All results below come from a machine-learned surrogate that estimates what the named method would give; none is a calculation or measurement. Some random noise has been added.

This section concerns an overlayer of Ru(0001) on MgO(001) (rock salt structure) with C impurities at 9.1e14 cm⁻² at the buried interface (remark: this method failed a lab check: a work of adhesion's change between two substrates), whose relaxed work of adhesion in ML-r2SCAN+rVV10 is 0.9 J/m².
[ML-r2SCAN] The relaxed separation energy per unit area for RuAl(110) on TaB(111) (CrB structure) with Si at an areal density of 6.9 nm^-2 where the two meet (remark: not checked against measurements) is about 2.8 J/m².
Within the ML-r2SCAN approximation, the relaxed work of separation (impurity left on the energetically preferred surface) for the interface between Pd(111) and wurtzite-type BeO(10-10) containing B at 11.4 atoms per nm² (remark: not checked against measurements) takes the value about 0.19 J/m2.
For the Au(001)/VB(111) (CrB structure) boundary decorated with B at a dose of 1.9e14 cm^-2 (remark: not checked against measurements), the work of separation (relaxed, with the impurity staying on whichever surface gives the lower energy) at the ML-r2SCAN level of theory is 2.7 J/m2.
The short answer is that the ML-r2SCAN impurity-modified work of separation for Au(111) on RuO2(101) (rutile structure) with 13.4 atoms/nm² of C between them (remark: not checked against measurements) is 0.7 J/m².
Going by ML-r2SCAN, the relaxed separation work (lower of the values for leaving the impurity on the film or on the substrate) for the Pd(111)/Si3N4(10-10) (β-silicon nitride structure) boundary decorated with 0.29 ML of B (remark: not checked against measurements) should be 3.03 J/m².
Modelling the W(110)/CaZrO3(001) (orthorhombic perovskite structure) stack with S at 0.58 monolayer coverage between the layers (remark: this method failed a lab check: a work of adhesion's change between two substrates) with ML-r2SCAN+rVV10, one finds that the impurity-modified work of separation is 0.5 J/m².
Modelling the TiN(001)/RuSi(110) (caesium chloride structure) stack with 0.54 ML of N between the layers (remark: not checked against measurements) with ML-r2SCAN, one finds that the relaxed adhesion energy (work per area to split the interface, minimized over which surface keeps the impurity) is 0.9 J/m2.
System: Mo-ended Mo3Si(001) (A15 structure) coated with CoAl(110), with 9.1e14 atoms/cm² of F at the boundary (remark: this method has passed no lab check, and failed one on pairs that react); functional: ML-r2SCAN+rVV10; relaxed interfacial work of separation: 1.52 J/m2.
What does ML-r2SCAN+rVV10 give for the work of separation (relaxed separated slabs minus the joined interface, per unit area, with the impurity on its preferred side) of Cu(111) deposited over 1.2e15 atoms/cm² of Al on Pd2Si(0001) (Fe2P structure) (remark: this method has passed no lab check, and failed one on pairs that react)? 3.0 J/m2.
